Machine-learning estimates, not calculations

## tetragonal TiAl3(001) on a tetragonal Mo2B(211) substrate
surrogate r²SCAN+rVV10 results
work of separation: 4.2 J m⁻²

## P63/mmc Ti2AlC(0001) on Pm-3m SrZrO3(100)
surrogate r²SCAN+rVV10 results
remark: this method failed a lab check: work of separation
work of separation: 2.04 J m⁻²